Calculated results with some random noise added

{"formula": "corundum (Al₂O₃)", "case": "C–C defect pair (CO–CO)", "xc": "approximate HSE06", "remark": "a level of C_O–C_O may be missing", "trap level Et − Ev (2+/+) [eV]": 3.21}